crystal & theory & remark & n-type Schottky barrier [eV] \\
\hline
cubic LuRh2(100) on tetragonal TeO2(101) & ML-r²SCAN+rVV10 with HSE06 band edges & this method failed a lab check & 1.43 \\